Estimates for ideal, clean interfaces

- calcium oxide (001)–aluminum(001) interface: ML-estimated r2SCAN+rVV10 (remark: this method failed a lab check: a work of adhesion's change between two substrates) ideal work of separation 0.8 J m⁻²
- Fm-3m CoSi2(110) on P42/mnm NiF2(110): ML-estimated r2SCAN+rVV10 (remark: this method failed a lab check: work of separation) ideal work of separation 1.1 J m⁻²
- tungsten(110) (Pm-3n)/neodymium nitride (100) (Fm-3m) interface: ML-estimated r2SCAN+rVV10 (remark: this method failed a lab check: work of separation) ideal work of separation 2.6 J m⁻²
- iron palladium (001) (P4/mmm)/LaPb3(110) (Pm-3m) interface: ML-estimated r2SCAN+rVV10 ideal work of separation 2.2 J m⁻²
- potassium zinc fluoride (110) (Pm-3m)/VFeSb(110) (F-43m) interface: ML-estimated r2SCAN+rVV10 ideal work of separation 1.3 J m⁻²
- P63/mmc Ta2AlC(0001) on P-31m BaSb2O6(10-12): ML-estimated r2SCAN+rVV10 (remark: this method failed a lab check: work of separation) ideal work of separation 2.7 J m⁻²
- V8N(100) (P4_2/mnm)/barium stannate (100) (Pm-3m) interface: ML-estimated r2SCAN+rVV10 (remark: this method failed a lab check: work of separation) ideal work of separation 3.7 J m⁻²
- indium(001) (I4/mmm)/Zr2Ni(101) (I4/mcm) interface: ML-estimated r2SCAN+rVV10 ideal work of separation 2.6 J m⁻²